Estimates for ideal, clean interfaces

{"compound": "hexagonal GaN(0001)B/rhombohedral AgScO2(0001)", "method": "surrogate r²SCAN+rVV10", "work of separation [J/m²]": 2.9}
{"compound": "P-6m2 WC(10-10) on F-43m BeTe(100)", "method": "surrogate r²SCAN+rVV10", "remark": "this method failed a lab check: work of separation", "work of separation [J/m²]": 1.5}
{"compound": "Pa-3 PdAs2(100) on Pm-3m YB6(110)", "method": "surrogate r²SCAN+rVV10", "work of separation [J/m²]": 1.8}
{"compound": "cubic GaN(111)A/rhombohedral NaScO2(0001)", "method": "surrogate r²SCAN+rVV10", "work of separation [J/m²]": 1}
{"compound": "AuCu3-type TmIn3(100)/fluorite CaF2(111)", "method": "surrogate r²SCAN+rVV10", "remark": "this method failed a lab check: work of separation", "work of separation [J/m²]": 0.7}
{"compound": "stannite Cu2CdGeTe4(001)/cubic KCl(110)", "method": "surrogate r²SCAN+rVV10", "work of separation [J/m²]": 0.3}
{"compound": "hexagonal HfB2(10-11)/hexagonal Ta2AlC(0001)", "method": "surrogate r²SCAN+rVV10", "work of separation [J/m²]": 4.8}
{"compound": "Mg(0001)–OsB2(210) interface", "method": "surrogate r²SCAN+rVV10", "remark": "this method has passed no lab check, and failed one on pairs that react", "work of separation [J/m²]": 2.4}
{"compound": "fcc Rh(111)/C15 YPt2(100)", "method": "surrogate r²SCAN+rVV10", "work of separation [J/m²]": 3.7}
{"compound": "Pnma PdGe(011) on Fm-3m HoTe(100)", "method": "surrogate r²SCAN+rVV10", "work of separation [J/m²]": 1.5}
{"compound": "cubic LaSn3(100)/cubic ErSb(100)", "method": "surrogate r²SCAN+rVV10", "work of separation [J/m²]": 1.1}
{"compound": "tetragonal Ti2N(111)/α-Po(100)", "method": "surrogate r²SCAN+rVV10", "work of separation [J/m²]": 2.3}
{"compound": "Rh(001)–MoB2(01−12) interface", "method": "surrogate r²SCAN+rVV10", "remark": "this method has passed no lab check, and failed one on pairs that react", "work of separation [J/m²]": 4.8}
{"compound": "cubic MgS(100)/half-Heusler ZrCoBi(110)", "method": "surrogate r²SCAN+rVV10", "work of separation [J/m²]": 0.9}
{"compound": "rutile IrO2(100)/cubic SnTe(100)", "method": "surrogate r²SCAN+rVV10", "remark": "this method failed a lab check: work of separation", "work of separation [J/m²]": 1.7}
{"compound": "rhombohedral CaCO3(21-34)/TiSi2-type RuAl2(001)", "method": "surrogate r²SCAN+rVV10", "work of separation [J/m²]": 0.7}